# Values estimated by a neural network

formula; symmetry; theory; result
GaTaO4; Cmcm; ML-r²SCAN+SOC; spin-splitting energy ΔE (CB) 0.0 meV
La6Ru2RhPd; R3; ML-r2SCAN meta-GGA; DOS(E_F) 0.549 per eV per atom
CaAg2PuI8; P2/m; ML-r²SCAN+rVV10; gap to the next-higher conduction band in the same spin channel 0.05 eV
SrMnV2O7; Imma; ML-r²SCAN shifted to the HSE06 gap; theoretical maximum power conversion efficiency of a 0.5 μm thick solar cell from direct absorption 17.5 %
Sr2AuB2; C2/m; ML-r²SCAN+rVV10; colour parameter L* 68.7
V2CO6; P-31m; ML-r²SCAN+U; average speed of sound 5.27 km/s
GdYSb2Pd2; Imm2; ML-r²SCAN and HSE06; ionic contribution to the dielectric constant 4.33
Gd2PAt3; Pbcn; ML-r2SCAN meta-GGA; average speed of sound 1.58 km/s